K2Ca2PoSe6 (space group C2/m); ML-r2SCAN shifted to the HSE06 gap; predicted absorption onset relative to the band gap: 0.221 eV
C13H9ClN2O4 (space group P-1); ML-r2SCAN+rVV10 shifted to the HSE06 gap; predicted absorption onset relative to the band gap: 0.056 eV
CsNaUS3 (space group P21/m); ML-r2SCAN+rVV10 shifted to the HSE06 gap; predicted absorption onset relative to the band gap: 0.107 eV
Na4Mn2Si3O10 (space group C2/c); ML-r2SCAN+U+rVV10 shifted to the HSE06 gap; predicted absorption onset relative to the band gap: 0.959 eV